LiTaO₃(101̄0) (lithium niobate type)–Al₃Sc(111) interface | ML-r2SCAN+rVV10 with HSE06 band edges | electron barrier 0.8 eV
C₄H₁₂Sn [#62] | ML-r2SCAN+rVV10 | formation energy -0.1 eV per atom